Ru(0001) on Al-ended Ta2AlC(0001) (211 MAX structure) by ML-r2SCAN+rVV10 (remark: this method failed a lab check) -> work of separation 4.93 J/m²
glassy As36Sb7Se57 by an ML model of a learned potential -> density 4.40 g/cm³
BiScO3/AgNbO3 on Sr0.5Ca0.5HfO3(001) by an ML model of a dielectric-dependent hybrid + SOC (remark: this method failed a lab check) -> electron barrier from the first layer into the second -1.17 eV
glassy (SiO2)0.684(Al2O3)0.224(Ta2O5)0.092 by an ML model of a learned potential -> density 3.09 g/cm³
Sc4Pd2Ga (R-3m), (10-14) surface by ML-r2SCAN meta-GGA -> work function 3.31 eV
Cu3Au (111)–brookite-structured TiO2 (001) interface by ML-r2SCAN+rVV10 (remark: this method failed a lab check) -> work of separation 0.90 J/m²
triclinic Al16PdBa7O32 (P1) by ML-HSE06 hybrid DFT -> electronic permittivity 2.81
monoclinic Nb2CaO6 (P2_1/c) by ML-r2SCAN meta-GGA -> estimated band gap 3.62 eV
monoclinic BeLiKCl4 (P2_1/m) by ML-r2SCAN+rVV10 -> energy of formation -2.01 eV/atom
2L-NbFeTe3 by ML-r2SCAN+rVV10 (remark: this method failed a lab check) -> work of separation 0.336 J/m²
film of TaSi2 on β-Ga2O3 (-201) by ML-r2SCAN with HSE06 band edges (remark: this method failed a lab check) -> electron barrier -0.01 eV
orthorhombic Nb2CaO4 (010) (Cmm2) by ML-r2SCAN+U -> ionization energy 2.26 eV
orthorhombic InIrMg3 (132) (Cmcm) by ML-r2SCAN meta-GGA -> work function 3.83 eV
orthorhombic ZnMgB24C4 (Imm2) by ML-r2SCAN meta-GGA -> energy of formation -0.11 eV/atom
rhombohedral ScSbO3 (R3m) by ML-r2SCAN+rVV10 -> static permittivity 11.8
ScN (110) (F-43m) contacted by rutile IrO2 (100) by ML-r2SCAN+rVV10 with HSE06 band edges (remark: this method failed a lab check) -> electron barrier 2.41 eV
Na2Pb (I4122) by ML-r2SCAN meta-GGA -> energy of formation -0.23 eV/atom
hexagonal Pd6La2Si3 (P-62m) by ML-r2SCAN meta-GGA -> bulk modulus 126 GPa
hexagonal MoTe2 (0001) contacted by trigonal Ta2C (0001) by ML-r2SCAN+rVV10 with HSE06 band edges (remark: this method failed a lab check) -> electron barrier 0.42 eV
monoclinic Mg2SrNa2O4 (C2/m) by ML-r2SCAN meta-GGA -> estimated band gap 3.09 eV
orthorhombic Th5CdSe4 (010) (Cmcm) by ML-r2SCAN meta-GGA -> work function 2.81 eV
monoclinic Hf3SrBa2F18 (P2_1/c) by ML-r2SCAN meta-GGA -> mean electron mass 7.2 m_e
monoclinic Ga2Y4Ca2Te11 (P2_1/c) by ML-r2SCAN and r2SCAN+rVV10 -> static permittivity 14.7
tetragonal Sn4Y8GeC (I4/mmm) by ML-r2SCAN, quasi-harmonic to first order -> mean linear thermal expansion at 300 K by r2SCAN 11.1 10⁻⁶/K
hexagonal AuNb2C (P6_3/mmc) by ML-r2SCAN meta-GGA -> energy of formation -0.49 eV/atom
orthorhombic Bi2Ba (Cmcm) by ML-r2SCAN+rVV10 -> estimated band gap 0.00 eV
β-Al1.5In0.25Ga0.25O3–β-AlInxGa1−xO3 (x = 0.5) heterointerface, strained to β-Al0.5In0.25Ga1.25O3 (001) by an ML model of a dielectric-dependent hybrid + SOC (remark: this method failed a lab check) -> hole barrier from the first layer into the second -0.31 eV
MgHf3C2 (P63/mmc) by ML-r2SCAN meta-GGA -> phonon-limited resistivity at 300 K 33.5 μΩ cm
trigonal K3EuP2O8 (P-3m1) by ML-r2SCAN meta-GGA -> estimated band gap 0.47 eV
triclinic MoTiLiS4 (P1) by ML-DFT (PBEsol) -> energy of formation -1.19 eV/atom
rhombohedral HfBr3 (R-3m) by ML-r2SCAN and r2SCAN+rVV10 -> electronic permittivity 5.34
glassy (HfO2)0.85(ZrO2)0.114(Ta2O5)0.036 by ML-r2SCAN+rVV10 (remark: a learned potential made the glass) -> density 9.00 g/cm³